According to ML-r²SCAN, the (110) surface plane of tetragonal GeLa2Se (space group I-42d) has an ionization potential (IP) of 3.50 eV.
According to ML-r2SCAN+rVV10, the (001) surface of AuGaTeSe (space group Cc) has an ionization potential (IP) of 5.61 eV.
At the ML-r²SCAN level, the (010) surface plane of orthorhombic Ga3In2P3S3 (space group Pmm2) shows an ionization potential (IP) of 6.13 eV.
At the ML-r2SCAN+rVV10 level, the (010) surface plane of orthorhombic GaIn4Mg10Na5Te20 (space group Pmn21) shows an ionization potential (IP) of 5.31 eV.
According to ML-r²SCAN, the (100) surface plane of monoclinic AgGaMgS2Te (space group P21/c) has an ionization potential (IP) of 5.61 eV.
At the ML-r2SCAN+rVV10 level, the (100) surface of HfAs2O7 (space group C2/c) shows an ionization potential (IP) of 8.64 eV.
At the ML-r2SCAN+rVV10 level, the (131) surface plane of orthorhombic CuPaRbTe3 (space group Cmcm) shows an ionization potential (IP) of 3.84 eV.
According to ML-r2SCAN+U, the (0001) surface plane of trigonal Fe2KO8Rb3 (space group P-3m1) has an ionization potential (IP) of 4.49 eV.